Neural-network predictions for real and hypothetical materials (not simulated directly).

ML-DFT (r2SCAN) predicts that IrMo deposited on a-ZrO$_2$ (remark: a learned potential made the glass) has a unrelaxed work of separation of 3.0 J/m².
ML-DFT (r2SCAN) gives crystalline Ta$_3$NbN$_4$ deposited on a-HfO$_2$ (remark: a learned potential made the glass) a unrelaxed work of separation of 1.4 J/m².
ML-DFT (r2SCAN) gives Ti$_3$Zr deposited on a-Al$_2$O$_3$, with 2 interfacial O atoms per nm² (remark: a learned potential made the glass) a unrelaxed work of separation of 3.5 J/m².
ML-DFT (r2SCAN) predicts that Cr$_3$Hf deposited on a-Al$_2$O$_3$ (remark: a learned potential made the glass) has a unrelaxed work of separation of 3.1 J/m².
ML-DFT (r2SCAN) gives crystalline ScVC2 on amorphous Al2O3 (remark: a learned potential made the glass) a unrelaxed work of separation of 2.6 J/m².
ML-DFT (r2SCAN) gives Zr$_3$Ga deposited on a-Al$_2$O$_3$ (remark: a learned potential made the glass) a unrelaxed work of separation of 2.7 J/m².
ML-DFT (r2SCAN) predicts that largely disordered AuHf on amorphous HfO2 with 7 O/nm² between them (remark: a learned potential made the glass) has a unrelaxed work of separation of 4.2 J/m².
ML-DFT (r2SCAN) predicts that Hf$_3$Sn deposited on a-SiO$_2$ (remark: a learned potential made the glass) has a unrelaxed work of separation of 1.3 J/m².
ML-DFT (r2SCAN) gives CrIr deposited on a-HfO$_2$, with 7 interfacial O atoms per nm² (remark: a learned potential made the glass) a unrelaxed work of separation of 2.7 J/m².
ML-DFT (r2SCAN) predicts that AgTi deposited on a-HfO$_2$ (remark: a learned potential made the glass) has a unrelaxed work of separation of 2.2 J/m².
ML-DFT (r2SCAN) gives NbSc deposited on a-SiO$_2$ (remark: a learned potential made the glass) a unrelaxed work of separation of 3.5 J/m².
ML-DFT (r2SCAN) predicts that Al$_3$Ga deposited on a-SiO$_2$ (remark: a learned potential made the glass) has a unrelaxed work of separation of 0.8 J/m².
ML-DFT (r2SCAN) predicts that PbSn on amorphous Al2O3 (remark: a learned potential made the glass) has a unrelaxed work of separation of 0.3 J/m².
ML-DFT (r2SCAN) predicts that AuLa deposited on a-HfO$_2$, with 2 interfacial O atoms per nm² (remark: a learned potential made the glass) has a unrelaxed work of separation of 3.2 J/m².
ML-DFT (r2SCAN) gives crystalline Ti3AlC4 on amorphous ZrO2 (remark: a learned potential made the glass) a unrelaxed work of separation of 4.0 J/m².
ML-DFT (r2SCAN) gives Au$_3$Sr deposited on a-ZrO$_2$ (remark: a learned potential made the glass) a unrelaxed work of separation of 1.6 J/m².
ML-DFT (r2SCAN) gives crystalline CuIr deposited on a-ZrO$_2$, with 7 interfacial O atoms per nm² (remark: a learned potential made the glass) a unrelaxed work of separation of 2.0 J/m².
ML-DFT (r2SCAN) predicts that AlBa deposited on a-ZrO$_2$, with 2 interfacial O atoms per nm² (remark: a learned potential made the glass) has a unrelaxed work of separation of 2.6 J/m².
ML-DFT (r2SCAN) predicts that Re$_3$Ir deposited on a-HfO$_2$ (remark: a learned potential made the glass) has a unrelaxed work of separation of 2.5 J/m².
ML-DFT (r2SCAN) predicts that Ta3Zr on amorphous ZrO2 with 4.5 O/nm² between them (remark: a learned potential made the glass) has a unrelaxed work of separation of 3.6 J/m².
ML-DFT (r2SCAN) gives crystalline Zn on amorphous HfO2 with 2 O/nm² between them (remark: a learned potential made the glass) a unrelaxed work of separation of 1.9 J/m².
ML-DFT (r2SCAN) predicts that crystalline Ti$_3$TaC$_4$ deposited on a-ZrO$_2$, with 7 interfacial O atoms per nm² (remark: a learned potential made the glass) has a unrelaxed work of separation of 3.2 J/m².
ML-DFT (r2SCAN) gives crystalline IrZn deposited on a-ZrO$_2$ (remark: a learned potential made the glass) a unrelaxed work of separation of 1.6 J/m².
ML-DFT (r2SCAN) predicts that crystalline NbZnN$_2$ deposited on a-Al$_2$O$_3$ (remark: a learned potential made the glass) has a unrelaxed work of separation of 1.5 J/m².